- Zn$_{3}$Mn$_{5}$O$_{8}$ (R-3m), at 300 K: ML-r2SCAN+U isotopically pure lattice thermal conductivity 7.3 W/(m K)
- VTaGe$_{4}$Co$_{6}$B$_{6}$(101) slab (Amm2): ML-r2SCAN surface energy 1.78 J/m²
- HoYIr6 (P4/mmm), (221) surface: ML-r2SCAN surface energy 2.01 J/m²
- Cd2AlPO6 (R-3): ML-DD-r2SCANH with spin-orbit coupling predicted band gap 5.21 eV
- amorphous HfO$_{2}$ covered by Sc$_{3}$Hf: ML-r2SCAN (remark: a learned potential made the glass) unrelaxed work of separation 4.22 J/m²
- Zn$_{5}$Cd$_{2}$As$_{2}$Pt$_{5}$ (Pbam): ML-r2SCAN formation energy -0.41 eV per atom
- Ba3Al2Rh4 (C2/m): ML-r2SCAN bulk modulus 55 GPa
- La0.5Y0.5Ga0.5Lu0.5O3/LaAl0.5Sc0.5O3 on SrTiO3(001): an ML model of a dielectric-dependent hybrid + spin-orbit coupling (remark: this method failed a lab check) hole barrier from the first layer into the second 0.22 eV
- indium phosphide (InP) (P6$_{3}$mc), vanadium-on-indium substitution: ML-DD-RSH-CAM (remark: further charges may be stable) transition level above valence band (+1/0) 0.01 eV
- C$_{8}$H$_{6}$AgO$_{3}$ (P2$_{1}$/c): ML-r2SCAN+rVV10 bulk modulus 23.3 GPa
- ordered GaSb$_{0.5}$P$_{0.5}$ (P-4m2), $\mathrm{P_{i}}$: ML-HSE06 (remark: further charges may be stable) transition level above valence band (0/-1) 0.38 eV
- amorphous HfO$_{2}$ covered by crystalline W$_{3}$AlN$_{4}$: ML-r2SCAN (remark: a learned potential made the glass; this method failed a lab check) effective work function 4.20 eV